Approximate values from a learned model for possibly hypothetical materials

Calculations on amorphous Si72Al13Zr10B5 oxynitride with 45% N with ML-r2SCAN+rVV10 (remark: a learned potential made the glass) yield a formation energy of -2.10 eV atom⁻¹.
With ML-r2SCAN meta-GGA, we obtain for amorphous In2O3-Ga2O3-ZnO-ZrO2 (25.4 mol% Ga2O3, 25.4 mol% ZnO and 15.9 mol% ZrO2, balance In2O3) (remark: a learned potential made the glass) an ε(0) of 15.2.
Calculations on 6H-SiC (0001) contacted by NiGa with ML-r2SCAN with HSE06 band edges (remark: this method failed a lab check) yield an n-type barrier height of 1.12 eV.
With ML-r2SCAN meta-GGA, we obtain for crystalline HfCuOs2 on amorphous HfO2 (remark: a learned potential made the glass; this method failed a lab check) an effective work function (EWF) of 4.10 eV.
Calculations on crystalline VPd on amorphous HfSiO4 with ML-r2SCAN meta-GGA (remark: a learned potential made the glass) yield an unrelaxed work of adhesion of 1.71 J m-2.
With ML-r2SCAN meta-GGA, we obtain for Se4MnN4 (Pnma) an effective mass of holes of 2.53 m_0.
Calculations on amorphous HfO2-doped La2O3 (24.6 mol% HfO2) with ML-r2SCAN+rVV10 (remark: a learned potential made the glass) yield a Young's modulus (Y) of 84 GPa.
Calculations on the PbHfO3/SrHfO3 interface, coherently strained to (001)-oriented BaTiO3 with an ML model of a dielectric-dependent hybrid with spin–orbit coupling (remark: this method failed a lab check) yield an Ev(first layer) - Ev(second layer) of 1.21 eV.
Calculations on the InAs0.875Sb0.125/Zn0.6875Mg0.3125Te interface, coherently strained to (110)-oriented GaSb with ML-HSE06 with spin–orbit coupling (remark: this method failed a lab check) yield an Ev(first layer) - Ev(second layer) of 0.45 eV.
With ML-r2SCAN with HSE06 band edges, we obtain for the La_Sr defect in Sr2Si (Pnma) (remark: further charges may be stable) a (+1/0) donor level above the valence band of 0.80 eV.
With ML-r2SCAN meta-GGA, we obtain for Zr2Ta4Co3N3 (C2/c) a predicted band gap of 0.00 eV.
Calculations on the 1L-BiOBr/Al (100) interface with ML-r2SCAN+rVV10 with HSE06 band edges (remark: this method failed a lab check) yield an n-type barrier height of -0.30 eV.